Rough figures, taken from calculations and perturbed at random

formula & symmetry & case & method & remark & result \\
\hline
monoclinic HfO2 & P21/c & Al on Hf's site next to interstitial H & approximate HSE06 & - & binding energy (positive if they attract) (between neutral defects) 5.17 eV \\
4H-SiC & P63mc & vanadium (V, which isn't a vacancy) on Si's site next to a vacancy of C & approximate HSE06 & - & binding energy (positive if they attract) (vanadium_Si(0) + v_C(+1) → vanadium_Si–v_C(+1)) 2.03 eV \\
alpha-quartz SiO$_2$ & - & pair made of substitutional Ga on the Si site and substitutional Ga on the Si site & approximate HSE06 & the host may rearrange around Ga_Si–Ga_Si(+1) & binding energy (positive if they attract) (Ga_Si(0) + Ga_Si(+1) → Ga_Si–Ga_Si(+1)) 1.54 eV \\